Machine-learning estimates, not calculations

formula  space group  case  method  result
zinc-blende SiGe  -  aluminum-on-germanium substitution complexed with a germanium vacancy, an ordered alloy  ML-estimated hybrid DFT (HSE06)  binding energy (Fermi energy at mid-gap, energy released on pairing) 0.4 eV
corundum Al2O3  -  migration of the Cu_Al–V_Al pair, charge state -4  estimated hybrid DFT (HSE06)  migration barrier 2.28 eV
wurtzite BeO  P6_3mc  lithium-on-beryllium substitution complexed with a tantalum-on-beryllium substitution  ML-hybrid DFT (HSE06)  binding energy (Li_Be^{-} + Ta_Be^{0} → (Li_Be-Ta_Be)^{-}, energy released on pairing) 0.36 eV
4H-SiC  -  scandium-on-carbon substitution complexed with a tin-on-silicon substitution  ML-estimated hybrid DFT (HSE06)  binding energy (neutral pair from neutral constituents, energy released on pairing) 0.28 eV